Approximate values from a learned model for known or invented materials:

When rhombohedral SrNiTi(AsO4)3 (R3) is calculated with ML-r2SCAN+U shifted to the HSE06 gap, the refractive index along the c axis at 589 nm is 1.76.

When tetragonal Pd9Ag2Ga (P4/mmm) is calculated with ML-r²SCAN, the L* value is 83.7.

We ran ML-r2SCAN+rVV10, against HSE06's band edges on Se-site P in orthorhombic MgZnSe2 (Pmn21) and found that its deepest defect level measured from the nearest band edge is 0.97 eV.

When orthorhombic La3Pd2Rb (Immm) is calculated with ML-r2SCAN+rVV10, the T_Debye is 125 K.

When trigonal Ba3Li2Mg4Ag2P6 (P-3m1) is calculated with ML-r2SCAN+SOC, the valence-band spin splitting is 0.00 meV.

We ran ML-r2SCAN+rVV10 with HSE06 band edges on GaBO3(10-11) on top of InF3(11-20), fit 2 and found that its CBM of the film relative to the substrate is 1.71 eV.

When monoclinic Ba2La10Bi3O9 (C2/m) is calculated with ML-r2SCAN+rVV10, the longitudinal sound velocity is 4.07 km s⁻¹.

We ran ML-r²SCAN on NiTl3Ga2 (Immm) and found that its stiffness matrix element C66 is 15.0 GPa.